{"formula": "SrY12N6", "sg": "R-3m", "xc": "ML-r2SCAN", "plasma frequency [eV]": 2.03}